The (110) surface plane of monoclinic PbSnAs2O8 (P2_1/c) (from the bulk band edges) was studied in ML-HSE06, where its ionization energy equals 8.81 eV.

Within ML-r2SCAN+rVV10, the (100) surface of BiSe2 (P21) (from the bulk band edges) is found to have an ionization energy of 5.30 eV.

The (21-30) surface plane of hexagonal scandium indium nitride (Sc5In14N19) (P6_3mc) (from the bulk band edges) was studied in ML-r2SCAN, where its ionization energy equals 4.82 eV.

The (001) surface plane of monoclinic tin aluminum oxide (Sn2Al2O7) (C2/m) (from the bulk band edges) was studied in ML-r2SCAN+U, where its ionization energy equals 8.44 eV.

Within ML-HSE06, the (110) surface plane of orthorhombic uranium tin selenide (USn2Se4) (Pbam) (from the bulk band edges) is found to have an ionization energy of 5.15 eV.

The (100) surface plane of orthorhombic S3As4 (Fdd2) (from the bulk band edges) was studied in ML-r2SCAN+rVV10, where its ionization energy equals 5.73 eV.

The (100) surface plane of cubic palladium hafnium fluoride (PdHfF6) (Fm-3m) (from the bulk band edges) was studied in ML-HSE06, where its ionization energy equals 9.64 eV.

The (100) surface plane of orthorhombic RuSb2 (ruthenium diantimonide) (Pnnm) (from the bulk band edges) was studied in ML-HSE06, where its ionization energy equals 4.88 eV.

The (10-1) surface of Ca2P2Se5 (P21/c) (from the bulk band edges) was studied in ML-r2SCAN+rVV10, where its ionization energy equals 5.24 eV.

The (001) surface plane of monoclinic magnesium aluminum fluoride (MgAlF5) (P2_1/c) (from the bulk band edges) was studied in ML-HSE06, where its ionization energy equals 11.62 eV.

The (011) surface plane of monoclinic NaYMo2O8 (sodium yttrium molybdate) (P2/c) (from the bulk band edges) was studied in ML-r2SCAN, where its ionization energy equals 7.84 eV.

The (-111) surface plane of triclinic thallium tin vanadium fluoride (TlSn2VF8) (P-1) (from the bulk band edges) was studied in ML-r2SCAN+U, where its ionization energy equals 5.77 eV.

Within ML-HSE06, the (11-2) surface plane of monoclinic BaC(PO4)2 (C2/m) (from the bulk band edges) is found to have an ionization energy of 8.89 eV.

The (100) surface plane of monoclinic PtO2 (platinum dioxide) (C2/m) (from the bulk band edges) was studied in ML-HSE06, where its ionization energy equals 8.40 eV.

Within ML-HSE06, the (311) surface plane of monoclinic francium lithium cobalt fluoride (Fr2LiCoF6) (C2/m) (from the bulk band edges) is found to have an ionization energy of 8.00 eV.

The (001) surface plane of orthorhombic Li5NI2 (Immm) (from the bulk band edges) was studied in ML-HSE06, where its ionization energy equals 5.48 eV.

Within ML-HSE06, the (010) surface plane of orthorhombic strontium tungsten oxide (SrW2O5) (Pmmn) (from the bulk band edges) is found to have an ionization energy of 2.49 eV.

Within ML-HSE06, the (010) surface plane of triclinic Na2Cu2Si4O11 (P-1) (from the bulk band edges) is found to have an ionization energy of 6.78 eV.

The (010) surface plane of monoclinic mercury beryllium selenide (HgBeSe2) (Cm) (from the bulk band edges) was studied in ML-HSE06, where its ionization energy equals 5.89 eV.

Within ML-r2SCAN, the (001) surface plane of monoclinic Ca2Ag2SiO5 (P2_1/m) (from the bulk band edges) is found to have an ionization energy of 4.70 eV.

Within ML-r2SCAN, the (11-20) surface plane of rhombohedral calcium ruthenium oxide (Ca4RuO6) (R-3c) (from the bulk band edges) is found to have an ionization energy of 2.75 eV.

The (021) surface plane of orthorhombic LiB2C5N (Pnma) (from the bulk band edges) was studied in ML-r2SCAN, where its ionization energy equals 4.91 eV.

Within ML-HSE06, the (101) surface of KP (P212121) (from the bulk band edges) is found to have an ionization energy of 2.09 eV.

The (10-1) surface plane of monoclinic Cd2Si2AsP3 (C2) (from the bulk band edges) was studied in ML-HSE06, where its ionization energy equals 5.74 eV.